Surrogate-model predictions

- α-Al2O3, Li on Al's site next to N on O's site: estimated HSE06 (remark: shallow levels aren't counted) -2/-3 charge-state transition energy above the VBM 4.47 eV